Estimates from a network trained on simulations for materials that may not exist (not calculations)

## monoclinic B2 Li2 O6 Ti1 (C2/m)
ML-HSE results
estimated VBM–CBM gap: 4.25 eV

## orthorhombic Al1 La2 Mn1 O6 (Pbcm)
ML-HSE results
estimated VBM–CBM gap: 2.57 eV

## monoclinic Fe1 In2 Rb1 Te3 Th3 (Cm)
ML-HSE results
estimated VBM–CBM gap: 0.04 eV

## monoclinic Na1 Rb1 S4 (Cm)
ML-HSE results
estimated VBM–CBM gap: 2.56 eV

## RbCaYCl6 (P-31c)
ML-HSE results
estimated VBM–CBM gap: 6.82 eV

## orthorhombic Cd4 S3 Se1 (Pmn2$_1$)
ML-HSE results
estimated VBM–CBM gap: 2.04 eV

## rhombohedral Al5 C4 O1 Sc1 (R3m)
ML-HSE results
estimated VBM–CBM gap: 1.12 eV

## orthorhombic Sb2 Si1 (Pnma)
ML-HSE results
estimated VBM–CBM gap: 0.66 eV

## CsCa2I5 (P-1)
ML-HSE results
estimated VBM–CBM gap: 4.70 eV

## cubic Ca2 H6 Mn1 (Fm$\bar{3}$m)
ML-HSE results
estimated VBM–CBM gap: 2.34 eV

## tetragonal SrHI (strontium hydride iodide) (P4/nmm)
ML-HSE results
estimated VBM–CBM gap: 4.20 eV

## tetragonal Cr1 Si4 W1 (P4/mmm)
ML-HSE results
estimated VBM–CBM gap: 0.00 eV